Wherever a method is named below, the value is a machine-learned estimate of what it would give, not a calculation or measurement. Some random noise has been added.

If you need the relaxed work of separation for In(101)/tetragonal zirconia-type ZrO2(101) with 7.0 N atoms per square nanometre between film and substrate (remark: not checked against measurements), estimated r2SCAN gives 0.3 J/m².
For the 1NN complex of Re substituting for Zn with a single Zn vacancy in ZnSe, the binding energy (cost of moving the two defects far apart, all species neutral) at the estimated HSE06 level of theory is 2.5 eV.
The estimated HSE06 pair binding strength (energy by which the neutral pair lies below its separate neutral constituents) for the nearest-neighbour pair of S at an interstitial site and Li at an interstitial site in In2O3 (Ia-3) is 1.5 eV.
Estimated relaxed work of separation for an overlayer of Pt(001) on Re-ended rhenium diboride-type ReB2(0001) with 8.0 atoms of B per square nanometre at the buried interface (remark: this method has passed no lab check, and failed one on pairs that react) (estimated r2SCAN+rVV10): about 5.0 J/m2.
Estimated HSE06 puts the binding energy (cost of moving the two defects far apart, all species neutral) for substitutional N on the As site with Si occupying one B site as its nearest neighbour in BAs at about 2.2 eV.
Next is Ni(001) on rock salt-type TiN(001) with N at a dose of 3.7e14 cm^-2 trapped beneath the film (remark: not checked against measurements), where estimated r2SCAN puts the relaxed work of adhesion at about 1.45 J/m2.
The short answer is that the estimated r2SCAN segregation energy (energy change on moving the dopant from inside the semiconductor to its most stable interface site) for substitutional Sb on the Si site located at the Si(001)/Pt3Ga boundary (remark: an idealized interface) is -0.4 eV.
The table lists the estimated HSE06 defect binding energy (pair and separate parts all uncharged, positive means bound) for Sb on the Si sublattice in the first coordination shell of the Mo-on-Si substitution in Si as 1.5 eV.
Next is the W(110)/SrO-ended cubic perovskite-type SrTiO3(001) junction incorporating C at an areal density of 6.6 nm^-2 (remark: not checked against measurements), where estimated r2SCAN puts the work of adhesion (energy per area to part the interface into relaxed surfaces, leaving the impurity where the energy is lower) at 0.8 J/m2.
Density functional theory with estimated r2SCAN puts the dopant segregation energy (best interface site relative to the semiconductor interior, negative if the interface is preferred) for Sn occupying one Si site at an interface site in the Pd2Ge/Si(111) stack (remark: an idealized interface) at -0.49 eV.
With estimated HSE06, the neutral-state binding energy for an extra Sc atom between lattice sites paired with one Cu atom in place of a host Be atom at nearest-neighbour distance in BeO is about 7.44 eV.
The table lists the estimated r2SCAN best-site segregation energy (interface minus semiconductor interior) for one Pd atom in an interstitial position at the interface of NbH2 (relaxed from COD 9009022) on Si(110) (remark: an idealized interface) as about -1.7 eV.
